Estimated by a model fitted to DFT

P6/mmm HfB2(10-11) on P63/mmc MoSe2(0001) / estimated r2SCAN+rVV10 (remark: this method failed a lab check: work of separation) / work of interfacial separation 0.79 J/m^2
Fd-3m LaRu2(110) on Amm2 La4O4Se3(110) / estimated r2SCAN+rVV10 (remark: this method failed a lab check: work of separation) / work of interfacial separation 2.39 J/m^2
CdF₂(111) on Ca₄Bi₂O(001) / estimated r2SCAN+rVV10 / work of interfacial separation 0.94 J/m^2
Hf₃Si₂(100) on MgI₂(0001) / estimated r2SCAN+rVV10 (remark: this method failed a lab check: work of separation) / work of interfacial separation 0.44 J/m^2
P21/c XeF4(10-2) on Cmc21 HfGeTe4(010) / estimated r2SCAN+rVV10 / work of interfacial separation 0.32 J/m^2
I4/m Ti5Se4(100) on Fm-3m BaF2(110) / estimated r2SCAN+rVV10 (remark: this method failed a lab check: work of separation) / work of interfacial separation 0.35 J/m^2
Pt₃Si(10-1) on SnS₂(0001) / estimated r2SCAN+rVV10 (remark: this method failed a lab check: work of separation) / work of interfacial separation 0.63 J/m^2
Pnma PdGe(011) on Im-3m Cr(100) / estimated r2SCAN+rVV10 / work of interfacial separation 2.64 J/m^2
C2/m TiO(001) on P213 RuSi(100) / estimated r2SCAN+rVV10 (remark: this method failed a lab check: work of separation) / work of interfacial separation 2.77 J/m^2
Tl(0001) on ZrC(110) (rock salt structure) / estimated r2SCAN+rVV10 (remark: this method has passed no lab check, and failed one on pairs that react) / work of separation (WoS) 1.83 J/m^2
OsAl₂(110) on BaMoO₄(001) / estimated r2SCAN+rVV10 / work of interfacial separation 0.89 J/m^2
cubic TaN(100) on InGaAs₂(100) [zincblende (110)] / estimated r2SCAN+rVV10 (remark: this method failed a lab check: work of separation) / work of interfacial separation 1.25 J/m^2